Formula; Space group; System; Theory; Remark; Result
Ti2V3Ni3Bi3As4; P3m1; -; ML-r²SCAN+rVV10; -; bulk modulus 105 GPa
Cd3La gate electrode on amorphous HfO2; -; -; ML-r2SCAN; a learned potential made the glass; unrelaxed work of separation 2.06 J/m²
PoVO4; C2/m; (131) surface, from the bulk band edges; ML-HSE06; -; ionization energy 6.33 eV
amorphous GaGeS (atomic ratio Ga:Ge:S = 8:14:78); -; -; ML-r²SCAN+D3; a learned potential made the glass; formation energy -0.18 eV/atom
K0.5Ag0.5SbO3/LaAlO3 on Na0.5Ag0.5Ta0.5Nb0.5O3(001); -; -; an ML model of a dielectric-dependent hybrid+SOC; this method failed a lab check; hole barrier from the first layer into the second 0.35 eV
NaMnWO5; Cm; -; ML-r²SCAN+U; -; predicted band gap 1.24 eV
SrZnZr2N4; Cmcm; (131) surface; ML-r2SCAN; -; ionization energy 3.67 eV
BiOCl monolayer in contact with TaS2; -; -; ML-r²SCAN+rVV10; -; unrelaxed work of separation 0.23 J/m²
amorphous La2O3 on GaSb; -; -; ML-r²SCAN with hybrid band edges; "a learned potential made the glass; this method failed a lab check"; electron barrier 2.26 eV
Ti2C; P63mc; -; ML-PBEsol; -; predicted band gap 0.00 eV
H in W at 550 K; -; -; ML-r2SCAN; -; free energy of segregation to grain boundaries -1.43 eV
FeV(Sb2O7)2; P1; -; ML-r²SCAN+U; -; hole mass 5.0 m_e
ZnSe0.8125Te0.1875/Al0.1875Ga0.8125As0.625P0.375 on GaAs(001); -; -; ML-HSE06+SOC; this method failed a lab check; hole barrier from the first layer into the second -0.35 eV
ScGa2 on a GaSb(001) substrate; -; -; ML-r2SCAN; -; interface energy 0.59 J/m²
GeSi64; P-43m; (110) face; an ML model of the study of adsorption in HSE06+D4 (starting from r²SCAN's structures); -; adsorption energy of S by HSE06+D4 -1.74 eV
GaAs0.375P0.625/In0.625Al0.375P on AlP(001); -; -; ML-HSE06+SOC; this method failed a lab check; electron barrier from the first layer into the second -0.36 eV
Cd2As2PI; C2/c; -; ML-r²SCAN+rVV10; -; hole mass 0.52 m_e
Ru(0001) on NbB(010) (CrB structure); -; -; ML-r²SCAN+rVV10; this method failed a lab check; work of separation 5.09 J/m²
V4Ru3Pt2; C2/m; -; ML-r2SCAN; -; mean linear thermal expansion at 300 K 8.3 ppm/K
crystalline Zr3Hf gate electrode on amorphous HfSiO4, with 2 interfacial O atoms per nm²; -; -; ML-r2SCAN; a learned potential made the glass; unrelaxed work of separation 2.72 J/m²
amorphous B0.8Si0.2O1.6 on monolayer WS2; -; -; ML-r²SCAN with hybrid band edges; "a learned potential made the glass; this method failed a lab check"; electron barrier 3.30 eV
LaScO3(001)/Rh(001) interface; -; -; ML-r²SCAN+rVV10 with HSE06 band edges; -; electron barrier 2.72 eV
amorphous SiC:H (53 at.% Si, 33 at.% C and 14 at.% H, 2.322 g/cc); -; -; ML-r²SCAN+rVV10; a learned potential made the glass; Young's modulus 150 GPa
Y3NbO7; Cmcm; Y_Nb + Nb_Y antisite pair, charge: 0; ML-r2SCAN; -; energy to exchange two nearby atoms 1.24 eV
La2HgTe4; Pnma; (100) face; ML-r2SCAN; -; ionization energy 5.43 eV
ordered MgSe0.5S0.5; P-4m2; S_Se + Se_S antisite pair, charge: 0; ML-r2SCAN; -; energy to exchange two nearby atoms 0.03 eV
Cs2Rb2Na2TeSe9; Cmc21; -; ML-r²SCAN+rVV10; -; formation energy -0.91 eV/atom
NbN(10-11) (P-6m2)/NiB(010) (Cmcm) junction; -; -; ML-r²SCAN+rVV10; this method failed a lab check; work of separation 3.67 J/m²
SrCu2Te2; Pnma; Cu vacancy diffusion, ion charge: 2, path: the easiest; ML-r²SCAN on a learned potential's paths; -; migration barrier 0.53 eV
CuAuTe4; P2/c; -; ML-r2SCAN; -; shear modulus 22.4 GPa
amorphous YBP (atomic ratio Y:B:P = 68:14:18); -; -; ML-r2SCAN; a learned potential made the glass; density 4.42 g/cm³
Sb2Cd2O7; P1; -; ML-r²SCANh; -; electronic permittivity 4.15